Machine-learning estimates (not calculations)

| crystal | space group | system | method | remark | result |
|---|---|---|---|---|---|
| Ca₂LaNbSe₆(010) surface | Pc | - | ML-r²SCAN | - | valence band maximum below the vacuum level 5.6 eV |
| K14In4Te13 | P21/c | - | ML-HSE06 | - | predicted E_gap 2.4 eV |
| a-Hf₀.₅₄Sc₀.₄₆O₀.₇₃N₀.₇ | - | - | ML-r2SCAN+rVV10 | a learned potential made the glass | E_form -2.8 eV per atom |
| NiB on GaN(000-1) | - | - | ML-r2SCAN with HSE06 band edges | this method failed a lab check | n-type Schottky barrier 0.5 eV |
| NiTa₂O₆ | P4₂/mnm | - | ML-r²SCAN | - | average linear thermal expansion coefficient at 300 K 6 ppm/K |
| β-Ga₂O₃ (2̄01) contacted by LaCu₂ | - | - | ML-r2SCAN with HSE06 band edges | this method failed a lab check | n-type Schottky barrier -0.2 eV |
| Na₂MoO₃(SeO₃) | P2₁3 | neutral Va_O, oxygen chemical potential at its upper limit | ML-r²SCAN | - | formation enthalpy 2.5 eV |
| InLaN2 | Pmc21 | In vacancy | ML-r2SCAN with HSE06 band edges | further charges may be stable | (0/1-) thermodynamic transition level above the valence band edge 1.2 eV |
| a-Sb₄₇Te₂₇S₁₈Se₈ | - | - | ML-r2SCAN with HSE06's shift | a learned potential made the glass; this method failed a lab check | predicted band gap energy by the Tauc method 0.8 eV |
| Ca₂₆Pb(O₂)₂₇ | I4/mmm | - | ML-r²SCAN | - | ΔHf -2.0 eV per atom |
| Hf₉Mn₃Zn₃SiN₁₂ | R3̄m | - | ML-r²SCAN | - | bulk resistivity at room temperature 71 μΩ·cm |
| LiZn₂GaSe₄ | I4̄ | temperature: 300 | ML-r2SCAN+rVV10 | - | direction-averaged phonon thermal conductivity of the isotopically pure crystal at 300 K from the Boltzmann transport equation with r2SCAN 11 W m⁻¹ K⁻¹ |
| PdBi₄Te₃W₈O₃₂(11̄0) surface | P1̄ | - | ML-r²SCAN | - | surface energy 0.5 J/m^2 |
| YB₅O₉ | P2₁/c | - | ML-r²SCAN | - | high-frequency dielectric constant 2.8 |
| Be₃Sn₂Ge₃P₆(110) surface | I4̄3m | - | ML-r2SCAN+rVV10 | - | valence band maximum below the vacuum level 5.1 eV |
| Zn₃TeO₆ | Pna2₁ | - | ML-r²SCAN | - | predicted E_gap 2.0 eV |
| GeFeS | P2₁2₁2₁ | - | ML-HSE06 | - | predicted E_gap 1.3 eV |
| Sc (0001)/PtCoO₂ (112̄0) interface | - | - | ML-r2SCAN+rVV10 | this method failed a lab check | work of interfacial separation per unit area 5.4 J/m^2 |
| Nb (100) contact to 1L Bi₂Te₃ | - | - | ML-r2SCAN+rVV10 with HSE06 band edges | this method failed a lab check | n-type Schottky barrier -0.6 eV |
| tetragonal CoGa₃ (100) on an orthorhombic CoB (210) substrate | - | - | ML-r2SCAN+rVV10 | this method failed a lab check | interface separation energy 3.1 J/m^2 |
| SrLaInS₄ | Pnma | - | ML-r²SCAN | - | electron effective mass 0.7 m0 |
| Mg3WO6 | R3 | - | ML-r²SCAN | - | ΔHf -2.8 eV per atom |
| antifluorite Na₂O (110) on a cubic BaSnO₃ (110) substrate | - | - | ML-r2SCAN+rVV10 with HSE06 band edges | - | valence band step from BaSnO₃ to Na₂O 1.2 eV |
| CuMn4PaS8 | R3m | - | ML-GGA-PBEsol | - | predicted E_gap 0.0 eV |